Calculated results with some random noise added

formula; symmetry; system; method; remark; result
Al2O3; R-3c; In atom at an interstitial site with charge +1, corundum; approximate r2SCAN; -; hopping barrier for long-range diffusion (along [0 0 1]) 1.53 eV
diamond cubic Si; -; In_Si substitutional defect and the Fe_i defect on neighbouring sites; approximate HSE06; -; binding energy of the 0 complex 0.43 eV
4H-SiC; P63mc; silicon replacing a carbon atom beside arsenic at a silicon site; approximate HSE06; "As_Si–Si_C(+1) can rearrange into a lower defect; As_Si–Si_C can rearrange into a lower defect"; thermodynamic +1/-1 level above the valence band 3.36 eV
HfZrO4; Pc; Si occupying one Hf site and one O atom in an interstitial position side by side, an ordered alloy; approximate HSE06; -; CBM-referenced depth of ε(0/-2) 3.24 eV
polar orthorhombic HfO2; Pca21; Sr atom occupying a Hf site paired with a Zr_Hf substitution; approximate HSE06; "the host may rearrange around Sr_Hf–Zr_Hf(+2); the host may rearrange around Sr_Hf–Zr_Hf(+1)"; position of the +2/+1 level above the VBM 0.81 eV
wurtzite AlN; P63mc; nearest-neighbor pair of a vacancy on the Al site and substitutional Ga on the Al sublattice; approximate HSE06; "Ga_Al–v_Al can rearrange into a lower defect; v_Al can rearrange into a lower defect"; binding energy of the pair in charge state +1 -0.12 eV
hexagonal La2O3; -; 1NN complex of N substituting for O with substitutional Zr on the La site; approximate HSE06; -; binding energy (positive if they attract) (Fermi level at mid-gap) 0.23 eV
wurtzite GaN; -; one Li atom in an interstitial position adjacent to one C atom in place of a host N atom; approximate HSE06; -; +1/0 thermodynamic level (from VBM) 0.38 eV
AlAs; F-43m; migration of interstitial P, zinc-blende, charge +1; approximate r2SCAN; -; migration barrier (in all three dimensions) 1.01 eV
monoclinic ZrO2; -; C on the O sublattice in the first coordination shell of the Hf_Zr substitutional defect; approximate HSE06; -; ε(+3/+1) referenced to the valence band edge 2.89 eV
C; Fd-3m; interstitial As diffusion, diamond-cubic, charge +1, unpaired electrons: 2; approximate HSE06; "If the spin changes on the way, to 0 unpaired electrons, the barrier in r2SCAN could be as low as 7.98 eV; If the spin changes on the way, to 0 unpaired electrons, the barrier in HSE06 could be as low as 7.86 eV"; long-range migration barrier (in all three dimensions) 8.53 eV
β-Ga2O3; C2/m; Hf on Ga's site next to S on O's site; approximate HSE06; -; complex binding energy for total charge +3 -0.76 eV
zinc-blende GaAs; F-43m; complex of oxygen at an arsenic site and selenium on the arsenic site; approximate HSE06; -; energy gain upon O_As(+1) + Se_As(+1) → O_As–Se_As(+2) -0.69 eV